crystal	symmetry	system	theory	result
Y3Ti2Mn10	P222, orthorhombic	-	ML-r2SCAN	DOS at E_F 0.63 per eV per atom
NiPtGa2Si4	P4/mmm, tetragonal	-	ML-r2SCAN	minimum principal-axis bare plasma energy ħω_p,min 4.81 eV
La2Cu2Ge	C2/c, monoclinic	-	ML-r2SCAN	resistivity × MFP, worst axis 42.0 ×10⁻¹⁶ Ω m²
BaPtTeO6	P312, trigonal	at 300 K	ML-r2SCAN	lattice thermal conductivity along the c axis 4.1 W/(m K)
Mg5Cd4TeSe2S6	Cc, monoclinic	-	ML-r2SCAN+rVV10 and r2SCAN	highest polar LO phonon frequency 386 cm⁻¹
yavapaiite-type BaSn(PO4)2	-	-	ML-r2SCAN shifted to the HSE06 gap	zero-frequency electronic refractive index 1.64
Pt2WZn	P4/mmm	-	ML-r2SCAN	total DOS at the Fermi energy calculated with SOC 0.429 per eV per atom
trifluorosulfonium tetrafluoroborate	Pmmm, orthorhombic	-	ML-r2SCAN	r2SCAN gap without SOC 6.07 eV